Estimated by a model fitted to DFT

Calculations on R-3m RbLaO2(10-14) on C2/c Bi2Se3O10(100) with ML-estimated r2SCAN+rVV10 yield a work of separation (WoS) of 1.1 J/m2. With ML-estimated r2SCAN+rVV10, we obtain for hexagonal NbB2(10-11)/hexagonal WSe2(0001) (remark: this method failed a lab check: work of separation) a work of separation (WoS) of 0.6 J/m2. With ML-estimated r2SCAN+rVV10, we obtain for tetragonal MoSi2(001)/orthorhombic BaSiO3(001) (remark: this method failed a lab check: work of separation) a work of separation (WoS) of 0.9 J/m2. With ML-estimated r2SCAN+rVV10, we obtain for fcc Au(110)/trigonal ThCu2P2(0001) (remark: this method failed a lab check: work of separation) a work of separation (WoS) of 1.7 J/m2. With ML-estimated r2SCAN+rVV10, we obtain for P63/mmc Ti2GaN(0001) on Fm-3m Rh(100) a work of separation (WoS) of 6.5 J/m2. With ML-estimated r2SCAN+rVV10, we obtain for R-3 Mo3Te4(01-12) on Fm-3m NaBr(110) (remark: this method failed a lab check: work of separation) a work of separation (WoS) of 0.3 J/m2. Calculations on hexagonal MoC(10-10)/rhombohedral SnSb2Te4(0001) with ML-estimated r2SCAN+rVV10 (remark: this method failed a lab check: work of separation) yield a work of separation (WoS) of 0.6 J/m2. Calculations on orthorhombic CaAg(111)/tetragonal PbTiO3(210) with ML-estimated r2SCAN+rVV10 (remark: this method failed a lab check: work of separation) yield a work of separation (WoS) of 1.8 J/m2. With ML-estimated r2SCAN+rVV10, we obtain for P42/nmc Nb4O5(201) on Pnnm RuSb2(010) (remark: this method failed a lab check: work of separation) a work of separation (WoS) of 1.7 J/m2. Calculations on P63/mmc AuSn(0001) on P6322 Ni3N(10-11) with ML-estimated r2SCAN+rVV10 yield a work of separation (WoS) of 3.2 J/m2. Calculations on hexagonal Sc5Si3(10-10)/cubic RbAu(110) with ML-estimated r2SCAN+rVV10 (remark: this method failed a lab check: work of separation) yield a work of separation (WoS) of 1.5 J/m2. With ML-estimated r2SCAN+rVV10, we obtain for NaTl-type LiGa(110)/tetragonal Sn(100) a work of separation (WoS) of 1.1 J/m2. Calculations on F-43m GaSb(110) on P21/c SrBiO3(10-1) with ML-estimated r2SCAN+rVV10 yield a work of separation (WoS) of 1.8 J/m2. Calculations on rhombohedral Ni3C(10-14)/cubic NbC(100) with ML-estimated r2SCAN+rVV10 yield a work of separation (WoS) of 3.3 J/m2. Calculations on orthorhombic TiSi(210)/α-CdP2(010) with ML-estimated r2SCAN+rVV10 (remark: this method failed a lab check: work of separation) yield a work of separation (WoS) of 1.2 J/m2. Calculations on cubic YH2(111)/rock-salt NaI(100) with ML-estimated r2SCAN+rVV10 (remark: this method failed a lab check: work of separation) yield a work of separation (WoS) of 0.3 J/m2. With ML-estimated r2SCAN+rVV10, we obtain for Pnma GdAlO3(100) on P2/c ScTaO4(110) a work of separation (WoS) of 2 J/m2. With ML-estimated r2SCAN+rVV10, we obtain for Pm-3n Nb3Au(110) on Pm-3m HoMg(100) a work of separation (WoS) of 3.3 J/m2. With ML-estimated r2SCAN+rVV10, we obtain for Im-3m K(100) on Fm-3m LuS(100) a work of separation (WoS) of 0.3 J/m2. Calculations on orthorhombic Sb2S3(100)/cubic SrTiO3(110) with ML-estimated r2SCAN+rVV10 yield a work of separation (WoS) of 0.6 J/m2. Calculations on bcc Nb(110)/monoclinic Nb6C5(110) with ML-estimated r2SCAN+rVV10 yield a work of separation (WoS) of 4.8 J/m2. Calculations on cubic Nb3Sn(100)/cubic Rb2S(110) with ML-estimated r2SCAN+rVV10 (remark: this method failed a lab check: work of separation) yield a work of separation (WoS) of 1.2 J/m2. Calculations on bcc Na(100)/cubic LuMg(100) with ML-estimated r2SCAN+rVV10 yield a work of separation (WoS) of 0.9 J/m2. Calculations on cubic Rb2S(110)/perovskite GdGaO3(001) with ML-estimated r2SCAN+rVV10 yield a work of separation (WoS) of 1 J/m2.